These calculated values have been blurred a little, so none is exact

Task: estimate the approximate HSE06 result for Cd in place of one Ga atom next to an O_N substitution in wurtzite GaN.
Answer: complex binding energy, Cd_Ga(-1) + O_N(+1) → Cd_Ga–O_N(0) 1.05 eV

Q: What does approximate HSE06 give for Ge on Si's site next to Zn on Si's site in diamond cubic Si (space group Fd-3m)?
A: The transition level for -1/-2 relative to the VBM is 0.64 eV.